Surrogate-model predictions

tetragonal STO, nearest-neighbor Ti_Sr–Cl_O pair by estimated HSE06 -> association energy (energy cost of separating the pair) for (Cl_O-Ti_Sr)^• from Cl_O^• + Ti_Sr^× 0.23 eV
beta-gallium(III) oxide in C2/m, nearest-neighbor Ni_i–Sr_Ga pair by estimated HSE06 (remark: shallow levels aren't counted) -> acceptor ionization energy (0/−) 3.62 eV
zinc-blende SiGe in F-43m, P on Ge's site next to interstitial C, an ordered alloy by ML-estimated HSE06 (remark: shallow levels aren't counted) -> ε(+/0) − Ev 0.44 eV
sapphire (aluminum oxide), nearest-neighbor H_i–Sc_Al pair by ML-predicted HSE06 (remark: shallow levels aren't counted) -> ε(+/−) − Ev 5.21 eV
CuAu-I ordered InGaAs2 in P-4m2, Al on Ga's site next to Si on As's site, an ordered alloy by ML-estimated HSE06 -> association energy (energy cost of separating the pair) for neutral defects -0.06 eV
hexagonal boron nitride, nearest-neighbor Y_B–Y_B pair by estimated HSE06 -> association energy (energy cost of separating the pair) for (Y_B-Y_B)′′ from Y_B′ + Y_B′ 0.74 eV
4H-SiC in P63mc, O on C's site next to Sn on C's site by ML-HSE06 -> association energy (energy cost of separating the pair) for (O_C-Sn_C)^× from O_C^× + Sn_C^× 1.39 eV
anatase (titania), nearest-neighbor W_Ti–Si_Ti pair by ML-HSE06 (remark: shallow levels aren't counted) -> ε(2+/+) − Ev 3.31 eV
tetragonal stannous oxide, nearest-neighbor C_Sn–Al_Sn pair by surrogate HSE06 -> association energy (energy cost of separating the pair) for neutral defects 0.4 eV
bixbyite indium(III) oxide, nearest-neighbor F_i–Sb_In pair by surrogate HSE06 -> association energy (energy cost of separating the pair) for neutral defects 2.46 eV
hexagonal beryllia (BeO) in P6_3mc, diffusion of O-site F via O vacancies, wurtzite, triply positive by ML-estimated r2SCAN -> migration barrier 1.84 eV
cubic aluminum arsenide (AlAs) in F-43m, diffusion of As-site P via As vacancies, zinc-blende, singly negative by ML-r2SCAN -> migration barrier 2.51 eV